Task: estimate the ML-r2SCAN result for triclinic Ba2Sr4LaNiBiAs4 (space group P-1) (at 300 K).
Answer: heat capacity at constant volume (Cv) 1.25 MJ/(m³ K)

Task: estimate the ML-r2SCAN result for rhombohedral Mg2PN3 (space group R3c) (at 300 K).
Answer: 4ph percentage of the scattering rate of heat-carrying modes 3.51